Machine-learning estimates, not calculations

According to ML-r²SCAN+rVV10, the tetragonal ZnSnP2(100)/tetragonal BaHfN2(001) interface has a work of separation of 1.05 J/m². According to ML-r²SCAN+rVV10, the antifluorite Rh2P(110)/tetragonal TaTe4(110) interface has a work of separation of 1.35 J/m². At the ML-r²SCAN+rVV10 level, P63/mmc Nb2AlC(10-10) on Cmcm NiB(010) shows a work of separation of 2.74 J/m². According to ML-r²SCAN+rVV10, Mg(0001) bonded to RhSi(110) (remark: this method has passed no lab check, and failed one on pairs that react) has a work of separation of 2.01 J/m². According to ML-r²SCAN+rVV10, the hexagonal Ti2InN(0001)/orthorhombic AlGaN2(010) [wurtzite (10-10)] interface (remark: this method failed a lab check: work of separation) has a work of separation of 4.06 J/m². At the ML-r²SCAN+rVV10 level, the tetragonal KAlF4(001)/cubic PbTe(100) interface shows a work of separation of 0.16 J/m². At the ML-r²SCAN+rVV10 level, the β′-NbRu(101)/delafossite PtCoO2(0001) interface shows a work of separation of 6.59 J/m². At the ML-r²SCAN+rVV10 level, the spinel Co3O4(111)/monoclinic Nb2O5(100) interface shows a work of separation of 1.51 J/m². At the ML-r²SCAN+rVV10 level, the rhombohedral Y6WO12(10-11)/rhombohedral KBrO3(11-20) interface shows a work of separation of 0.98 J/m². At the ML-r²SCAN+rVV10 level, the body-centered tetragonal In(101)/rhombohedral RbSmSe2(0001) interface (remark: this method failed a lab check: work of separation) shows a work of separation of 0.27 J/m². At the ML-r²SCAN+rVV10 level, the α-ThSiO4(110)/tetragonal RbN3(101) interface shows a work of separation of 0.8 J/m². According to ML-r²SCAN+rVV10, Ba(110) on ScPO4(100) (zircon structure) (remark: this method failed a lab check: a work of adhesion's change between two substrates) has a work of separation of 0.81 J/m². According to ML-r²SCAN+rVV10, the B2 VTc(110)/cubic BaSnO3(110) interface (remark: this method failed a lab check: work of separation) has a work of separation of 2.91 J/m². According to ML-r²SCAN+rVV10, the tetragonal Th2N2Te(101)/cubic PbTe(111) interface has a work of separation of 0.8 J/m². At the ML-r²SCAN+rVV10 level, the bcc K(111)/hexagonal Co(0001) interface shows a work of separation of 1.26 J/m². At the ML-r²SCAN+rVV10 level, the cubic GaAs(100)/tetragonal ZnSnP2(100) interface shows a work of separation of 1.68 J/m². According to ML-r²SCAN+rVV10, the rhombohedral RbLuSe2(0001)/rhombohedral Sr2NI(0001) interface has a work of separation of 0.24 J/m². At the ML-r²SCAN+rVV10 level, P6/mmm YSi2(10-10) on Fm-3m Pt(110) shows a work of separation of 4.71 J/m². At the ML-r²SCAN+rVV10 level, the trigonal Ta2C(10-10)/rutile IrO2(110) interface shows a work of separation of 5.81 J/m². At the ML-r²SCAN+rVV10 level, the orthorhombic MoP2(021)/rhombohedral Ca2PI(10-14) interface (remark: this method failed a lab check: work of separation) shows a work of separation of 0.79 J/m². According to ML-r²SCAN+rVV10, Co(0001) bonded to KBr(110) (remark: this method failed a lab check: a work of adhesion's change between two substrates) has a work of separation of 0.49 J/m². At the ML-r²SCAN+rVV10 level, the tetragonal BaTiO3(210)/rhombohedral TlBiTe2(0001) interface shows a work of separation of 0.52 J/m². At the ML-r²SCAN+rVV10 level, the orthorhombic RuAs2(101)/orthorhombic As2O5(100) interface shows a work of separation of 1.94 J/m². According to ML-r²SCAN+rVV10, Pd(001) bonded to α-cristobalite-structured SiO2(111) (remark: this method failed a lab check: a work of adhesion's change between two substrates) has a work of separation of 0.85 J/m².